1. Rb3Tl3SnBr8 [R-3m]: ML-r2SCAN+rVV10 energy offset between the first and second valence bands 0.179 eV
2. CdLaAgSe3 [Pnma]: ML-r2SCAN+rVV10 energy offset between the first and second valence bands 0.004 eV
3. calcium magnesium oxide (CaMgO2) [C2/m]: ML-r2SCAN+rVV10 energy offset between the first and second valence bands 0.041 eV
4. Cs3Ru2I9 [P63/mmc]: ML-r2SCAN+rVV10 energy offset between the first and second valence bands 0.001 eV
5. Ag3CuBr4 [I-42m]: ML-r2SCAN+rVV10 energy offset between the first and second valence bands 0.003 eV
6. K3IO5 [Pm]: ML-r2SCAN energy offset between the first and second valence bands 0.009 eV
7. ordered Li0.8K0.2Br [I4]: ML-r2SCAN+rVV10 energy offset between the first and second valence bands 0.012 eV
8. ScAuSnS3 [Cmcm]: ML-r2SCAN energy offset between the first and second valence bands 0.450 eV
9. LiTiO(AsO4) [Pnma]: ML-r2SCAN energy offset between the first and second valence bands 0.002 eV
10. K3Ba2PaSe6 [P-31m]: ML-r2SCAN+rVV10 energy offset between the first and second valence bands 0.005 eV
11. Na2Ra(NO2)4 [C2/m]: ML-r2SCAN energy offset between the first and second valence bands 0.066 eV
12. C6H16Cl2As2Sn [P-1]: ML-r2SCAN+rVV10 energy offset between the first and second valence bands 0.052 eV